Approximate values: calculated results with some random noise added.

Estimated relative energy when substituting for Ge in the first Ge atomic layer (main interface site = 0) for Be_Ge or Be_Si at the Si₀.₅Ge₀.₅/Ge(001) heterointerface (1.55×10¹⁴ cm⁻²) (remark: the alloy is an ordered stand-in) (approximate DFT-r2SCAN): 0.20 eV.
Turning to phosphorus substituted for nitrogen at the interface of In₀.₂₅Ga₀.₇₅N grown on GaN(0001) (2.85×10¹⁴ cm⁻²), the approximate DFT-HSE06 energy at the N site in bulk In₀.₂₅Ga₀.₇₅N relative to the main interface site amounts to about 0.21 eV.
Approximate DFT-HSE06 | Be in place of Ge or Si at the interface of Si0.5Ge0.5 on Si(110) (1.19×10¹⁴ per cm²) (remark: the alloy is an ordered stand-in) | energy at the Si site in bulk Si₀.₅Ge₀.₅ relative to the main interface site | -0.02 eV
Estimated energy of the interstitial configuration at the interface, measured from the primary interface site for H_i at the In₀.₅Ga₀.₅As/InP(001) heterointerface (1.43×10¹⁴ cm⁻²) (approximate DFT-HSE06): -0.02 eV.
The table lists the approximate DFT-r2SCAN energy at the Si site in the sixth atomic layer of Si₀.₇₅Ge₀.₂₅ relative to the main interface site for Zn_Ge or Zn_Si at the interface between Si and the Si₀.₇₅Ge₀.₂₅(001) substrate (1.66×10¹⁴ cm⁻²) (remark: the alloy is an ordered stand-in) as 0.04 eV.
Within approximate DFT-HSE06, the energy change on moving the impurity from the main interface site to the Si site in the second atomic layer of Si₀.₇₅Ge₀.₂₅ for Mg_Ge or Mg_Si at the Si₀.₇₅Ge₀.₂₅/Si(110) interface (1.19×10¹⁴ cm⁻²) (remark: another sort of site lies lower; the alloy is an ordered stand-in) comes to 0.03 eV.
Result for the Mn-for-Al or Mn-for-Ga substitution at the heterointerface of AlAs on (001)-oriented GaAs (1.56×10¹⁴ cm⁻²), approximate DFT-r2SCAN level, energy at the Al site in bulk AlAs relative to the main interface site: about 0.1 eV.
The relative energy when substituting for Ge in the first Ge atomic layer (main interface site = 0) that approximate DFT-HSE06 assigns to a substitutional In impurity (Ge or Si site) at the Ge-on-Si(110) interface (1.59×10¹⁴ cm⁻²) is about 0.04 eV.
In this work, the energy change on moving the impurity from the main interface site to a substitutional site in the second atomic layer of Ge for tellurium replacing germanium or silicon at the interface between the Ge layer and the Si₀.₂₅Ge₀.₇₅(001) substrate (1.59×10¹⁴ cm⁻²) (remark: the alloy is an ordered stand-in) at the approximate DFT-r2SCAN level is 0.37 eV.
The approximate DFT-HSE06 value of the energy of an interstitial in bulk Ge relative to the main interface site for Br in an interfacial interstitial site of the Ge-on-Si₀.₂₅Ge₀.₇₅(001) heterostructure (1.59×10¹⁴ cm⁻²) (remark: the alloy is an ordered stand-in) is 1.74 eV.
Within approximate DFT-HSE06, the energy change on moving the impurity from the main interface site to a substitutional site in the second atomic layer of Ge for Si in place of Ge at the interface of GaAs on Ge(110) (1.46×10¹⁴ per cm²) comes to about -0.02 eV.
The predicted energy at the As site in bulk Al₀.₂₅Ga₀.₇₅As relative to the main interface site for antimony substituted for arsenic at the interface of Al₀.₂₅Ga₀.₇₅As grown on GaAs(001) (1.56×10¹⁴ cm⁻²), using approximate DFT-r2SCAN, is 0.10 eV.
Here the energy change on moving the impurity from the main interface site to the Ga site in the second atomic layer of Al₀.₂₅Ga₀.₇₅As for In in place of Al or Ga at the interface of Al0.25Ga0.75As on GaAs(001) (1.56×10¹⁴ per cm²) is given by approximate DFT-r2SCAN as about 0.0 eV.
With approximate DFT-HSE06, the energy change on moving the impurity from the main interface site to the In site in the second atomic layer of In₀.₂₅Ga₀.₇₅N for the Sc-for-Ga or Sc-for-In substitution at the heterointerface of In₀.₂₅Ga₀.₇₅N on (0001)-oriented GaN (2.85×10¹⁴ cm⁻²) (remark: a nearly equal site gives another shift) is 0.0 eV.
The approximate DFT-HSE06 interstitial energy in the GaAs interior with respect to the main interface site for Li as an interstitial at the interface of GaAs on Ge(001) (1.55×10¹⁴ per cm²) is about 0.30 eV.
The predicted energy change on moving the impurity from the main interface site to the As site in the second atomic layer of GaAs for tellurium substituted for arsenic at the interface of In₀.₂₅Ga₀.₇₅As grown on GaAs(001) (1.56×10¹⁴ cm⁻²), using approximate DFT-HSE06, is 0.02 eV.
